Surrogate-model predictions

At the ML-r2SCAN+rVV10 level, Ru5Si3 (100) on NbIr3 (100) shows a work of separation of 5.5 J/m^2.
According to ML-r2SCAN+rVV10, HfMo2 (111) on WN (0001) has a work of separation of 6.46 J/m^2.